Approximate values from a learned model for materials that may not exist (not first-principles results)

Task: estimate the ML-r2SCAN shifted to the HSE06 gap result for KRh(CO3)2 (R-3).
Answer: Abbe number 20

Q: What does ML-r2SCAN+rVV10 shifted to the HSE06 gap give for O14H18Br4ZrN2 (C2/m)?
A: The Abbe number is 36.